compound; space group; method; result
TaRu (101) [P4/mmm] on a HfSiS (001) [P4/nmm] substrate; -; ML-r²SCAN+rVV10; contact potential difference Φ(TaRu) − Φ(HfSiS) 0.0 eV
C14H15ClN2O; P21, monoclinic; ML-r²SCAN+rVV10 shifted to the HSE06 gap; direct optical absorption coefficient α at λ = 589 nm 0 per μm
MgRhS5; Cmcm, orthorhombic; ML-r²SCAN+rVV10; ⟨ε_2^inter⟩ (800–2500 nm) 9
TlRb2CuO2; I4/mmm, tetragonal; ML-r²SCAN+rVV10; valence-band separation E_v1 − E_v2 0.27 eV
Ni4Nb3Al; P4/mmm, tetragonal; ML-DFT (r2SCAN); imaginary dielectric function ε_2 (interband only) at 0.5 eV 87
Sc6GaBi2Te3; C2/m, monoclinic; ML-DFT (r2SCAN); R(633 nm) 40 %
Sr6IrP; P-31m, trigonal; ML-r²SCAN+rVV10; atomization energy per atom with SOC 3.2 eV per atom
MnFeRh14; P4/mmm, tetragonal; ML-DFT (r2SCAN); maximum Drude plasma frequency 5.1 eV
Bi2TeS2; Pm-3n, cubic; ML-r²SCAN+rVV10 and r²SCAN; average LO phonon energy 22 meV
SrAg2GeSe2S2; C2, monoclinic; ML-r²SCAN+rVV10; rate of change of the band gap with pressure -42 meV/GPa
BeRuCoSc; P4mm, tetragonal; ML-DFT (r2SCAN); stiffness matrix element C11 235 GPa
Ba3Au4As; I4/mmm, tetragonal; ML-DFT (r2SCAN); v_F,rms 4.5 ×10⁵ m/s